ML-r2SCAN with hybrid band edges gives a-Sm$_{0.6}$Sc$_{0.4}$O$_{1.5}$ in contact with GaN (remark: a learned potential made the glass; this method failed a lab check; 4f levels left out) a conduction band offset (Sm$_{0.6}$Sc$_{0.4}$O$_{1.5}$ minus GaN) of 1.44 eV.

ML-r2SCAN with hybrid band edges gives a-Lu$_{0.6}$B$_{0.4}$O$_{1.5}$ in contact with 4H-SiC (remark: a learned potential made the glass; this method failed a lab check) a conduction band offset (Lu$_{0.6}$B$_{0.4}$O$_{1.5}$ minus 4H-SiC) of 1.09 eV.